{"formula": "NaTl2MnCl6", "sg": "I4/m, #87", "xc": "ML-r2SCAN+U+rVV10 shifted to the HSE06 gap", "index of refraction n for 589 nm light": 2.14}
{"formula": "NaPd2S3", "sg": "P-3m1", "xc": "ML-r2SCAN shifted to the HSE06 gap", "index of refraction n for 589 nm light": 3.80}
{"formula": "ScInGeS4", "sg": "P2_1, #4", "xc": "ML-r2SCAN+rVV10 shifted to the HSE06 gap", "index of refraction n for 589 nm light": 2.94}
{"formula": "CsMgBr3", "sg": "P6_3/mmc, #194", "xc": "ML-r2SCAN shifted to the HSE06 gap+SOC", "index of refraction n for 589 nm light": 1.81}
{"formula": "LaTlGeS4", "sg": "P2_1, #4", "xc": "ML-r2SCAN+rVV10 shifted to the HSE06 gap", "index of refraction n for 589 nm light": 2.59}
{"formula": "KHo3Te5", "sg": "Pnma", "xc": "ML-r2SCAN+rVV10 shifted to the HSE06 gap", "index of refraction n for 589 nm light": 3.23}
{"formula": "NaNbO2F2", "sg": "I-4, #82", "xc": "ML-r2SCAN shifted to the HSE06 gap", "index of refraction n for 589 nm light": 1.82}
{"formula": "ZrMgMnO4", "sg": "I4mm, #107", "xc": "ML-r2SCAN+U", "index of refraction n for 589 nm light": 2.20}
{"formula": "CuTeF6", "sg": "P-1, #2", "xc": "ML-r2SCAN shifted to the HSE06 gap", "index of refraction n for 589 nm light": 1.86}
{"formula": "MgCo4O8", "sg": "R-3m, #166", "xc": "ML-r2SCAN+U shifted to the HSE06 gap", "index of refraction n for 589 nm light": 2.85}
{"formula": "Sb(SO4)2I", "sg": "P-3m1, #164", "xc": "ML-r2SCAN shifted to the HSE06 gap", "index of refraction n for 589 nm light": 1.93}
{"formula": "KHgAlCl6", "sg": "C2", "xc": "ML-r2SCAN+rVV10 shifted to the HSE06 gap", "index of refraction n for 589 nm light": 1.75}
{"formula": "Ga2Al2Bi2O9", "sg": "Immm, #71", "xc": "ML-r2SCAN shifted to the HSE06 gap", "index of refraction n for 589 nm light": 2.16}
{"formula": "CH3O7PrSe", "sg": "P4_3, #78", "xc": "ML-r2SCAN+rVV10 shifted to the HSE06 gap", "index of refraction n for 589 nm light": 1.72}
{"formula": "LuCuSeS", "sg": "P3m1", "xc": "ML-r2SCAN shifted to the HSE06 gap", "index of refraction n for 589 nm light": 2.97}
{"formula": "Li6Gd2UN6", "sg": "P-31m", "xc": "ML-r2SCAN shifted to the HSE06 gap", "index of refraction n for 589 nm light": 2.69}
{"formula": "Li2Zn4Al2Ta2ON8", "sg": "P2_1/c, #14", "xc": "ML-r2SCAN shifted to the HSE06 gap", "index of refraction n for 589 nm light": 2.33}
{"formula": "Ba2VO3(PO4)", "sg": "Cm, #8", "xc": "ML-r2SCAN shifted to the HSE06 gap", "index of refraction n for 589 nm light": 1.80}
{"formula": "Sr2Al2Si2H7C7N11", "sg": "P-1, #2", "xc": "ML-r2SCAN+rVV10 shifted to the HSE06 gap", "index of refraction n for 589 nm light": 1.78}
{"formula": "Na4ZnNi3F12", "sg": "P-1, #2", "xc": "ML-r2SCAN+U shifted to the HSE06 gap", "index of refraction n for 589 nm light": 1.47}
{"formula": "CdGa4O7", "sg": "Pmn2_1, #31", "xc": "ML-r2SCAN shifted to the HSE06 gap", "index of refraction n for 589 nm light": 1.80}
{"formula": "NaCeHgSe3", "sg": "Cmcm, #63", "xc": "ML-r2SCAN+rVV10 shifted to the HSE06 gap", "index of refraction n for 589 nm light": 2.60}
{"formula": "KBi2F12", "sg": "P-1, #2", "xc": "ML-r2SCAN+rVV10 shifted to the HSE06 gap", "index of refraction n for 589 nm light": 1.63}
{"formula": "Sr2Np2N5", "sg": "Ima2, #46", "xc": "ML-r2SCAN shifted to the HSE06 gap", "index of refraction n for 589 nm light": 3.37}
{"formula": "Ba2SrS3", "sg": "P-3m1, #164", "xc": "ML-r2SCAN+rVV10 shifted to the HSE06 gap", "index of refraction n for 589 nm light": 2.18}
{"formula": "GeFe2O5", "sg": "Cmcm", "xc": "ML-r2SCAN shifted to the HSE06 gap", "index of refraction n for 589 nm light": 2.15}
{"formula": "Al3GaSe4O2", "sg": "Pc, #7", "xc": "an ML model of an independent-particle absorption spectrum (r2SCAN, shifted to HSE06's gap)", "index of refraction n for 589 nm light": 2.27}
{"formula": "Fe7In(PO4)8", "sg": "P1, #1", "xc": "ML-r2SCAN+U shifted to the HSE06 gap", "index of refraction n for 589 nm light": 1.66}
{"formula": "CsAg2P3O9", "sg": "P-1", "xc": "ML-r2SCAN shifted to the HSE06 gap", "index of refraction n for 589 nm light": 1.67}
{"formula": "Li2TiSb2Se6", "sg": "C2/m", "xc": "ML-r2SCAN+rVV10 shifted to the HSE06 gap", "index of refraction n for 589 nm light": 2.92}
{"formula": "NaPS2F2", "sg": "P-1, #2", "xc": "ML-r2SCAN shifted to the HSE06 gap", "index of refraction n for 589 nm light": 1.86}
{"formula": "TlCa2TcO6", "sg": "R3, #146", "xc": "ML-r2SCAN shifted to the HSE06 gap+SOC", "index of refraction n for 589 nm light": 2.42}